Pm-3m TmIn3(100)/P63/mmc Hf(0001) interface by ML-r²SCAN+rVV10 → shortest interfacial contact distance 2.93 Å
Ca2LiPd in P21/m by ML-r2SCAN → DOS at E_F with SOC 0.488 per eV per atom
Li7Ca3Co3W6O5 in R3m by ML-r2SCAN → rms electron group velocity at E_F 2.99 ×10⁵ m/s
CuIn2Se4 in #111 by ML-r2SCAN → ε_2^inter(5 eV) 8.33